Estimated by a model fitted to DFT

{"compound": "3C-SiC", "space_group": "F-43m", "system": "nearest-neighbor pair of substitutional potassium on the silicon sublattice and gallium in place of one silicon atom", "method": "surrogate HSE06", "remark": "shallow levels aren't counted", "-2/-3 ionization level above the VBM [eV]": 1.92}
{"compound": "monoclinic HfO2", "system": "first-neighbour pair formed by one Hf atom in an interstitial position and one Ni atom in an interstitial position", "method": "estimated HSE06", "remark": "shallow levels aren't counted", "charge transition level (+4/+3) below the conduction band minimum [eV]": 2.29}
{"compound": "zircon-type HfSiO4", "system": "Ba on Hf's site next to N on O's site", "method": "ML-predicted HSE06", "Fermi-level-dependent binding energy at mid-gap [eV]": -0.82}
{"compound": "InGaZnO₄", "space_group": "P2/m", "system": "complex of substitutional Fe on the Zn site and a vanadium interstitial, atomically ordered alloy", "method": "ML-estimated HSE06", "association energy (isolated defects minus complex) for Fe_{Zn}⁰ + vanadiumᵢ²⁺ → (Fe_{Zn}-vanadiumᵢ)²⁺ [eV]": 0.43}
{"compound": "diamond cubic Si", "space_group": "Fd-3m", "system": "nearest-neighbour pair of interstitial Cr and substitutional Ag on the Si site", "method": "estimated HSE06", "binding energy of the complex formed via Ag_Si(-1) + Cr_i(+1) → Ag_Si–Cr_i(0) [eV]": 1.41}
{"compound": "BeO", "system": "interstitial Cr in charge state +3, wurtzite", "method": "surrogate HSE06", "migration enthalpy [eV]": 2.05}
{"compound": "ZrO2", "space_group": "P21/c", "system": "interstitial Te atoms, q = 0, monoclinic", "method": "ML-estimated r2SCAN", "migration barrier [eV]": 1.96}
{"compound": "α-Al2O3", "system": "first-neighbour pair formed by substitutional Mn on the Al site and substitutional N on the O site", "method": "ML-predicted HSE06", "remark": "shallow levels aren't counted", "transition level above valence band (+1/0) [eV]": 2.17}
{"compound": "β-Ga2O3", "system": "C_O-Mo_Ga complex", "method": "ML-HSE06", "remark": "shallow levels aren't counted", "transition level for +3/+2 relative to the VBM [eV]": 1.76}
{"compound": "zinc-blende GaAs", "system": "Ga substituting for As next to one F atom in place of a host As atom", "method": "ML-HSE06", "remark": "shallow levels aren't counted", "+1/0 thermodynamic level (from VBM) [eV]": 0.24}
{"compound": "2H-MoS2", "system": "Al_Mo-Al_Mo complex", "method": "ML-estimated HSE06", "remark": "shallow levels aren't counted", "-1/-2 thermodynamic level (from VBM) [eV]": 0.28}
{"compound": "wurtzite GaN", "space_group": "P63mc", "system": "first-neighbour pair formed by Cl at an interstitial site and substitutional As on the N site", "method": "surrogate HSE06", "binding energy (Fermi level at the conduction band's bottom) [eV]": 0.25}
{"compound": "diamond (C)", "system": "1NN complex of one Sn atom in place of a host C atom with Mo substituting for C", "method": "ML-HSE06", "neutral complex dissociation energy [eV]": -0.32}
{"compound": "bixbyite Y2O3", "system": "S at a site normally held by O next to Si on the O sublattice", "method": "ML-HSE06", "binding energy (positive if they attract) (Fermi level at the conduction band's bottom) [eV]": 0.42}
{"compound": "α-quartz SiO2", "system": "yttrium atom occupying a silicon site paired with a Li_i interstitial", "method": "ML-predicted HSE06", "complex binding energy, Y_Si(+1) + Li_i(+1) → Y_Si–Li_i(+2) [eV]": 0.03}